formula & symmetry & case & method & remark & result \\
\hline
Ti2H(130) slab & C222 & - & ML-PBEsol & - & surface energy 1.99 J/m² \\
La2Si2Ni3Ag & R3m & - & ML-r2SCAN & - & K_0 99 GPa \\
a-Fe0.69B0.25Ta0.06 & - & - & ML-r2SCAN & a learned potential made the glass & energy of formation from the elements 0.00 eV per atom \\
amorphous As61Ge10H29 & - & - & ML-r2SCAN & a learned potential made the glass & static relative permittivity 12.6 \\
KSbTe2 & Fd-3m & - & ML-r2SCANh & - & static dielectric constant 72 \\
Cr(110)/GeO2(0001) (quartz structure) & - & - & ML-r2SCAN+rVV10 with HSE06 band edges & - & n-SBH 0.93 eV \\
Ga5Co4Ge5Ru6 & P4/mmm & - & ML-HSE06 & - & estimated energy gap 0.00 eV \\
Hg0.4375Cd0.25Mg0.3125Te/MgTe on MgTe(001) & - & - & ML-HSE06 with spin–orbit coupling & this method failed a lab check & valence band offset (Hg0.4375Cd0.25Mg0.3125Te relative to MgTe) 0.76 eV \\
LiTa2Sn & I-4 & - & ML-r2SCAN & - & electron-phonon resistivity at 300 K 80 μΩ·cm \\
amorphous Ti0.8Al0.2O1.9 on GaN & - & - & ML-r2SCAN with hybrid band edges & a learned potential made the glass; this method failed a lab check & conduction band offset (Ti0.8Al0.2O1.9 relative to GaN) 0.81 eV \\
Co3Ni2IrPd2 & Immm & - & ML-r2SCAN & - & heat of formation 0.03 eV per atom \\
melt-quenched amorphous Se0.68As0.2Sb0.12 & - & - & an ML model of a learned potential & - & density 4.57 g/cm3 \\
La3BiSe6 & Pnnm & (010) surface, from the bulk band edges & ML-HSE06 & - & ionization energy 5.41 eV \\
BaCu(TeO3)2 & C2/c & (100) surface, from the bulk band edges & ML-HSE06 & - & ionization energy 6.40 eV \\
Cmce Bi2TeO6(010) on Pnma LaLuO3(001), fit 2 & - & - & ML-r2SCAN+rVV10 & this method failed a lab check & work of separation per unit area 2.41 J/m² \\
amorphous Co83Ta9W8 & - & - & ML-r2SCAN & a learned potential made the glass & density 11.17 g/cm3 \\